Estimates, from a fitted model

For each compound: ML-estimated fundamental band gap [electron volts]; ML-estimated temperature of fusion [kelvins]; ML-estimated volume per atom [Å³]; ML-estimated Debye temperature [kelvin]; ML-estimated high-frequency permittivity
Cs2HgGe3S8 is 2.92 913 28.0 177 4.53
CsSn0.1Ge0.9Br3 is 2.36 691 36.2 141 4.86
PdBr is 1.26 759 22.7 158 7.5
Ba4Mo3O13 is 3.56 1558 15.55 281 3.74
Er1.647Ta15Nb0.183O32 is 0.28 2158 12.12 420 8.1
Mg2TeS is 3.62 1529 27.1 251 4.55
Ba4Sb2S is 0.96 1587 38.2 174 8.4
Zn2.76Cu0.24V2O8 is 2.47 1313 12.04 416 4.00
K2Sr0.1Zn0.9C4N4 (Fd-3m, cubic) is 7.02 481 22.3 162 2.08
NiAg2Sn3Se8 is 0.79 896 23.8 179 13.3
Pmn21 MnAg2GeSe4 is 1.55 1007 25.0 183 7.6
Ba3Ho2As4RuS18 is 1.79 1142 25.0 226 5.4
GaSe0.59Te0.41 is 1.76 1123 26.6 195 7.9
Ca2FeNiSO3 is 1.51 1728 13.98 377 5.2
Ba4Ag4PI5O21 is 3.23 1063 17.02 218 3.57
KNdSnS4 is 2.54 1219 27.3 207 5.01
AgHg2GaS4 is 1.38 1141 23.2 192 6.9
LaCuTeC0.08O0.92 is 2.13 1652 20.2 234 8.0
B5.95La0.05H10N is 6.14 434 9.18 337 2.76
LiBaN is 1.24 1065 20.0 239 6.5
K2TeCu2S4 is 1.57 827 23.9 221 6.1
Ta2Cd2Se7 is 0.80 1236 24.2 184 10.9
K2Y2As2S8.55Se0.45 is 2.26 989 25.4 238 4.98
Cd0.04Zn0.96GeSb2 is 0.53 769 28.2 255 16.2
C0.8N0.2 is 3.22 1163 10.00 639 4.51
LiZnPSe4 is 2.42 926 23.9 221 5.8
V1.5Fe0.5O3 is 0.84 1734 10.26 516 6.5
RbNdTa2S7 is 1.38 1394 24.8 209 6.9
Na2PdO2 is 1.69 1285 13.22 373 4.16
Zr0.3Hf0.7Se2 is 1.04 1634 24.9 198 9.2
Ge10H8N2O is 1.83 587 15.84 242 6.3
SrNb2P2O11 is 3.46 1533 13.42 459 3.67